# Values estimated by a neural network for materials that may not exist (not calculations)

ML-r²SCAN+rVV10 with HSE06 band edges predicts that hexagonal Ti₂InN(0001) on top of cubic CdF₂(111) (remark: this method failed a lab check) has an electron barrier of 0.2 eV.

ML-r²SCAN+rVV10 with HSE06 band edges predicts that cubic Ti₂C(111) on top of orthorhombic SrHfO₃(010) (remark: this method failed a lab check) has an electron barrier of 1.4 eV.

ML-r²SCAN+rVV10 with HSE06 band edges predicts that orthorhombic Pt₂Ge₃(100) on top of cubic KF(100) (remark: this method failed a lab check) has an electron barrier of 3.1 eV.

ML-r²SCAN+rVV10 with HSE06 band edges gives cubic YPd₃(100) on top of orthorhombic YCrO₃(100) (remark: this method failed a lab check) an electron barrier of 1.9 eV.

ML-r²SCAN+rVV10 with HSE06 band edges predicts that P4/mmm Ba2Nb5O9(001) on Pbam PbZrO3(001) (remark: this method failed a lab check) has an electron barrier of 0.3 eV.

ML-r²SCAN+rVV10 with HSE06 band edges gives hexagonal Cr₂AlC(0001) on top of orthorhombic Ca₂Si(011) (remark: this method failed a lab check) an electron barrier of 0.4 eV.

ML-r²SCAN+rVV10 with HSE06 band edges predicts that hexagonal Ti₃Al(101̄0) on top of tetragonal ZnSb₂O₆(100) (remark: this method failed a lab check) has an electron barrier of -0.6 eV.

ML-r²SCAN+rVV10 with HSE06 band edges predicts that orthorhombic LaRh(010) on top of cubic SrSe(100) (remark: this method failed a lab check) has an electron barrier of 0.4 eV.

ML-r²SCAN+rVV10 with HSE06 band edges predicts that orthorhombic BiTi₈O₇(010) on top of cubic ZnSe(110) (remark: this method failed a lab check) has an electron barrier of 0.6 eV.

ML-r²SCAN+rVV10 with HSE06 band edges predicts that Im-3m W(110) on P-4m2 InGaSb2(001) [zincblende (100)] (remark: this method failed a lab check) has an electron barrier of 0.1 eV.

ML-r²SCAN+rVV10 with HSE06 band edges predicts that cubic K(111) on top of trigonal SnSe₂(0001) (remark: this method failed a lab check) has an electron barrier of 0.1 eV.

ML-r²SCAN+rVV10 with HSE06 band edges predicts that P63/mmc Tc(0001) on Pn-3m SiC2N4(111) (remark: this method failed a lab check) has an electron barrier of 2.7 eV.

ML-r²SCAN+rVV10 with HSE06 band edges predicts that tetragonal NbRu(111) on top of rhombohedral CdCl₂(0001), fit 2 (remark: this method failed a lab check) has an electron barrier of 0.3 eV.

ML-r²SCAN+rVV10 with HSE06 band edges predicts that orthorhombic Ir₂Si(001) on top of hexagonal AlN(101̄0) (remark: this method failed a lab check) has an electron barrier of 3.0 eV.

ML-r²SCAN+rVV10 with HSE06 band edges gives P63/mmc Zr(0001) on R3m MoS2(0001), fit 2 (remark: this method failed a lab check) an electron barrier of 0.6 eV.

ML-r²SCAN+rVV10 with HSE06 band edges predicts that P63/mmc Pt2B(0001) on Pmc21 AlGaN2(100) [wurtzite (11-20)] (remark: this method failed a lab check) has an electron barrier of 2.2 eV.